Properties predicted by machine learning for possibly hypothetical materials (not calculations).

formula; space group; functional; predicted VBM–CBM gap [eV]
ZnH₂C₆O₄S; No. 15; ML-hybrid DFT (HSE06); 3.9
BPH₆; No. 146; ML-hybrid DFT (HSE06); 7.1
VZn₃GaO₁₀; No. 14; ML-hybrid DFT (HSE06); 3.6
Cu₃As₃H₁₂C₉ICl₂; No. 119; ML-hybrid DFT (HSE06); 1.9